1T-TaS2/single-layer SnS by ML-r2SCAN+rVV10 with HSE06 band edges (remark: this method failed a lab check) => Schottky barrier to the conduction band 1.80 eV
VSe2/single-layer ZrSe3 by ML-r2SCAN+rVV10 with HSE06 band edges (remark: this method failed a lab check) => Schottky barrier to the conduction band 0.63 eV
VTe2/single-layer ZrSe3 by ML-r2SCAN+rVV10 with HSE06 band edges (remark: this method failed a lab check) => Schottky barrier to the conduction band 0.42 eV
Co(0001)/single-layer GaTe by ML-r2SCAN+rVV10 with HSE06 band edges (remark: this method failed a lab check) => Schottky barrier to the conduction band 0.57 eV
monolayer arsenene on W(111) by ML-r2SCAN+rVV10 with HSE06 band edges (remark: this method failed a lab check) => Schottky barrier to the conduction band 1.19 eV
Zn(0001)/single-layer PtTe2 by ML-r2SCAN+rVV10 with HSE06 band edges (remark: this method failed a lab check) => Schottky barrier to the conduction band 0.60 eV
ZrTe2/single-layer PtTe2 by ML-r2SCAN+rVV10 with HSE06 band edges (remark: this method failed a lab check) => Schottky barrier to the conduction band 0.88 eV
monolayer α-In2Se3 (octahedral In down) on 1T-TaS2 by ML-r2SCAN+rVV10 with HSE06 band edges (remark: this method failed a lab check) => Schottky barrier to the conduction band 0.01 eV
monolayer PtS2 on PtTe by ML-r2SCAN+rVV10 with HSE06 band edges (remark: this method failed a lab check) => Schottky barrier to the conduction band 0.83 eV
TiN(110)/single-layer HfSe2 by ML-r2SCAN+rVV10 with HSE06 band edges (remark: this method failed a lab check) => Schottky barrier to the conduction band 0.14 eV
Tl(0001)/single-layer ZrNCl by ML-r2SCAN+rVV10 with HSE06 band edges (remark: this method failed a lab check) => Schottky barrier to the conduction band 0.10 eV
monolayer PdS2 on TiSe2 by ML-r2SCAN+rVV10 with HSE06 band edges (remark: this method failed a lab check) => Schottky barrier to the conduction band 1.34 eV
Cu(111)/single-layer WSe2 by ML-r2SCAN+rVV10 with HSE06 band edges (remark: this method failed a lab check) => Schottky barrier to the conduction band 0.65 eV
monolayer MoTe2 on Au(111) by ML-r2SCAN+rVV10 with HSE06 band edges (remark: this method failed a lab check) => Schottky barrier to the conduction band 0.62 eV
Pd(111)/single-layer arsenene by ML-r2SCAN+rVV10 with HSE06 band edges (remark: this method failed a lab check) => Schottky barrier to the conduction band 0.99 eV
TaN(110)/single-layer GaS by ML-r2SCAN+rVV10 with HSE06 band edges (remark: this method failed a lab check) => Schottky barrier to the conduction band 1.17 eV